# Approximate values from a learned model for possibly hypothetical materials

Calculations on BaTiO3/La0.5Y0.5ScO3 on LaScO3(001) with an ML model of a dielectric-dependent hybrid+SOC (remark: this method failed a lab check) yield a VBO (BaTiO3 relative to La0.5Y0.5ScO3) of 0.38 eV.

Calculations on the LaLuO3/SrSnO3 heterojunction grown on BaSnO3(001) with an ML model of a dielectric-dependent hybrid+SOC (remark: this method failed a lab check) yield a VBO (LaLuO3 relative to SrSnO3) of 0.93 eV.